{"compound": "orthorhombic sodium lutetium copper sulfide (NaLu2CuS4)", "space_group": "Cmcm, #63", "method": "ML-r²SCAN", "elastic constant (C13) [GPa]": 33}
{"compound": "InTe (100) (Fm-3m) on a Ho2O3 (100) (Ia-3) substrate", "method": "ML-r²SCAN+rVV10", "shortest distance across [Å]": 2.06}
{"compound": "tetragonal CeIrIn5 intermetallic", "space_group": "P4/mmm, #123", "method": "ML-r²SCAN", "colour CIELAB (L*)": 79.1}
{"compound": "orthorhombic Sc2V9Ag4Rh9 intermetallic", "space_group": "Cmm2, #35", "method": "ML-r²SCAN", "elastic constant (C66) [GPa]": 59.1}
{"compound": "monoclinic mercury lead sulfide (HgPb2S3)", "space_group": "P2_1/m, #11", "method": "ML-r²SCAN+rVV10", "elastic constant (C12) [GPa]": 24}
{"compound": "hexagonal Ti4InSiC2", "space_group": "P-6m2, #187", "method": "ML-r²SCAN", "daylight through a 10 nm film [%]": 25.9}
{"compound": "trigonal Ba3Zn3(TeO6)(AsO4)2", "space_group": "P321, #150", "method": "ML-r²SCAN", "Debye temperature of the mean phonon frequency [K]": 652}
{"compound": "tetragonal CuWTeO6", "space_group": "P-42_1m, #113", "method": "ML-r²SCAN+rVV10 shifted to the HSE06 gap", "direct absorption at 589 nm [per μm]": 0.0}
{"compound": "tetragonal ordered YSb0.5As0.5", "space_group": "P4/mmm, #123", "method": "ML-r²SCAN+rVV10", "states at Fermi level [per eV per atom]": 0.102}
{"compound": "Bi5CSO12", "space_group": "I-4", "system": "(101) surface", "method": "ML-r²SCAN", "predicted gap at face [eV]": 1.77}
{"compound": "monoclinic barium erbium niobium oxide (Ba2ErNbO6)", "space_group": "P2_1/c, #14", "system": "300 K", "method": "ML-r²SCAN", "lattice thermal diffusivity [mm²/s]": 0.85}
{"compound": "monoclinic Ag2HgSnSe2S2", "space_group": "C2, #5", "method": "ML-r²SCAN", "isochoric specific heat at 298 K [J/(g K)]": 0.249}
{"compound": "orthorhombic calcium nickel sulfide (Ca25NiS24)", "space_group": "Immm, #71", "method": "ML-r²SCAN shifted to the HSE06 gap", "onset of direct absorption at 10 per μm [eV]": 3.54}
{"compound": "BaZnPd", "space_group": "P63/mmc", "method": "ML-r²SCAN", "reflectance (450 nm) [%]": 44.4}
{"compound": "Al (001)/CuAl2-type Ni2B (101) interface", "method": "ML-r²SCAN+rVV10", "remark": "this method failed a lab check", "contact angle [degrees]": 0}
{"compound": "ErSb (100) (Fm-3m) on an AlP (110) (F-43m) substrate", "method": "ML-r²SCAN+rVV10", "interface dipole [eV]": -0.54}